Machine-learning estimates, not calculations

BAs [F-43m], Cr migration by the interstitial mechanism, zinc-blende, charge +2 by estimated HSE06 => diffusion barrier 2.09 eV
Ag, Zn_Ag with a neighbouring V_Ag, fcc by ML-estimated r2SCAN => migration barrier 0.75 eV
fluorite-type CoSi2, Be_Si–V_Si complex by ML-r2SCAN => diffusion barrier 1.49 eV
β-Ga2O3, carbon replacing an oxygen atom next to a Se_O substitution by ML-estimated HSE06 (remark: shallow levels aren't counted) => +4/+2 level relative to the VBM 1.93 eV